crystal  space group  theory  remark  result
As₂Se₃ (010) [P2₁/c] with a Ni₂Si (101) [Pnma] overlayer  -  ML-r2SCAN+rVV10 with HSE06 band edges  this method failed a lab check  electron barrier height 1.2 eV
Ag2In2Te3S  C2  ML-r2SCAN+rVV10  without LO-TO splitting  highest-frequency Γ mode without LO–TO splitting 294 cm^-1
SrScSb  I4/mmm, #139  ML-r²SCAN  -  ħω_p 2.0 eV
Pb₃C gate electrode on a-ZrO₂  -  ML-r²SCAN  a learned potential made the glass; this method failed a lab check  gate electrode EWF 4.1 eV